{"compound": "ZrSc14Al7H17", "space_group": "F-43m, #216", "method": "ML-r2SCAN meta-GGA", "predicted band gap E_g [eV]": 0.0}
{"compound": "amorphous strontium zirconium oxide (Zr/(Sr+Zr) = 0.09)", "method": "ML-r²SCAN+rVV10", "remark": "a learned potential made the glass", "elastic modulus [GPa]": 55}
{"compound": "Bi in Ni at 900 K", "method": "ML-r2SCAN meta-GGA", "grain boundary segregation free energy [eV]": -1.1}
{"compound": "K5Au3Hf4O12", "space_group": "C2/m, #12", "method": "ML-HSEsol", "predicted band gap E_g [eV]": 3.5}